Estimated by a model fitted to DFT

film of orthorhombic YGe₃(010) on cubic NbIr₃(100); ML-estimated r²SCAN+rVV10; ideal work of separation: 5.05 J m⁻²
film of orthorhombic Y₃Ge₅(001) on cubic NiMnSb(100); ML-estimated r²SCAN+rVV10; ideal work of separation: 2.99 J m⁻²
film of orthorhombic LaRh(111) on hexagonal Hf(10-10); ML-estimated r²SCAN+rVV10; ideal work of separation: 3.18 J m⁻²
I-42m Cu2WS4(001) on Pa-3 FeS2(100); ML-estimated r²SCAN+rVV10; ideal work of separation: 0.74 J m⁻²